Estimates from a network trained on simulations for real and hypothetical materials (not first-principles results)

| Compound | Theory | Remark | Valence band offset (β-AlGaO3 relative to β-Al1.5In0.5O3) [eV] |
|---|---|---|---|
| junction between β-AlGaO3 and β-Al1.5In0.5O3, (−201) orientation, at the in-plane lattice constant of β-Al0.5In0.5GaO3 | an ML model of a dielectric-dependent hybrid with spin–orbit coupling | this method failed a lab check | 0.04 |